Estimated by a model fitted to DFT

Formula & Symmetry & System & Method & Remark & Result \\
\hline
monoclinic HfO2 & P21/c & first-neighbour pair formed by the Ca-on-Hf substitution and N at an interstitial site & ML-estimated HSE06 & - & pair binding energy (Ca_Hf(-2) + N_i(+2) → Ca_Hf–N_i(0)) 1.7 eV \\
4H-SiC & - & interstitial Ni atom adjacent to Mg on the Si sublattice & ML-predicted HSE06 & shallow levels aren't counted & E_C − ε(+1/0) 2.89 eV \\